These calculated values have been blurred a little, so none is exact.

Here the segregation energy per defect for the Cu Σ3(112) grain boundary with S substituted at the loose site is given by approximate r2SCAN (VASP, on a learned potential's structure, cutoff ev: 450, mesh ang: 32) as -0.6 eV.
This section concerns the W Σ13(134) GB with interstitial H at site 2, whose segregation energy per defect in approximate r2SCAN (Ansatz, on a learned potential's structure, coarse mesh) is about -1.2 eV.
Approximate r2SCAN (Ansatz, on a learned potential's structure, mesh ang: 45) predicts the segregation energy per defect for a Σ = 19 (116) grain boundary in W with B inserted into cavity 2 to be about -3.6 eV.
For the segregation energy per defect for a (20-21) grain boundary in ruthenium where O occupies void 1, C occupies void 3 and another O replaces the host atom at the spacious site, the approximate r2SCAN (Ansatz, relaxing) value is about -1.52 eV.
Method: approximate r2SCAN (VASP, on a learned potential's structure, cutoff ev: 450, mesh ang: 32, semicore: True); property: segregation energy per defect; structure: a Σ5(310) grain boundary in Mo with C in hole 1; value: about -2.57 eV.
The segregation energy per defect for a Σ3(112) grain boundary in Mo with N in hole 1, according to approximate LDA (VASP, on a learned potential's structure, grain ang: 15, relaxed ang: 10), is about -1.4 eV.
The approximate r2SCAN (Ansatz, on a learned potential's structure, mesh ang: 32) data give the segregation energy per defect for a Σ5(310) grain boundary in W with B in hole 1 as -4.92 eV.
The entry for a Σ7(123) grain boundary in Mo with substitutional O at the tight site in a 2-fold supercell records the approximate LDA (Quantum ESPRESSO, on a learned potential's structure, mesh ang: 32) segregation energy per defect as about -2.11 eV.
With approximate r²SCAN, the segregation energy per defect for the Cu Σ3(111) grain boundary with S substituted at the loose site (4× supercell) is 0.1 eV.
Applied to a Σ11(113) grain boundary in rhodium with phosphorus occupying interstitial position 1, approximate r2SCAN (Ansatz, on a learned potential's structure, grain ang: 18, mesh ang: 48, relaxed ang: 10) gives the segregation energy per defect as -0.72 eV.
For the segregation energy per defect of a Σ19(116) grain boundary in Mo with substitutional S at the loose site, approximate r²SCAN yields -2.29 eV.
For the segregation energy per defect of a (21-30) grain boundary in ruthenium with oxygen occupying interstitial position 1, approximate r²SCAN yields -1.95 eV.
Modelling a Σ19(331) grain boundary in Co with N at interstitial site 1 (2× supercell) with approximate r2SCAN (Ansatz, mesh ang: 32), one finds that the segregation energy per defect is about -0.78 eV.
The approximate r2SCAN (Ansatz, on a learned potential's structure, mesh ang: 32) segregation energy per defect for a (11-23) grain boundary in ruthenium with oxygen occupying interstitial position 1 is -2.20 eV.
The approximate r2SCAN (Ansatz, on a learned potential's structure, grain ang: 15, mesh ang: 24, relaxed ang: 11) segregation energy per defect for a Σ13(320) grain boundary in Ir with Cl for its roomy atom is -3.3 eV.
The entry for a 3-fold supercell of the Σ3(112) tungsten grain boundary with hydrogen in interstice 1 and silicon replacing the host atom at the spacious site records the approximate HSE06 (Ansatz, on a learned potential's structure, mesh ang: 24) segregation energy per defect as about -0.15 eV.
The approximate r2SCAN (Ansatz, mesh ang: 48) functional places the segregation energy per defect for a Σ = 5 (100) twist boundary in cobalt with fluorine occupying interstice 3, nitrogen replacing the host atom at the most open site and boron replacing that at the most compressed site at about -1.05 eV.
